crystal & symmetry & case & functional & ionization potential (IP) [eV] \\
\hline
(101) Ba₂TiO₄ surface & Pbam, No. 55 & from the bulk band edges & ML-HSE06 hybrid DFT & 4.38 \\
(01-12) ordered Ga₀.₅In₀.₅P surface & R3m, No. 160 & from the bulk band edges & ML-HSE06 hybrid DFT & 5.45 \\
(100) HfNF surface & P2₁/c, No. 14 & from the bulk band edges & ML-HSE06 hybrid DFT & 7.32 \\
(100) Sr₂Y₂O₅ surface & C2/m, No. 12 & from the bulk band edges & ML-r2SCAN meta-GGA & 3.97 \\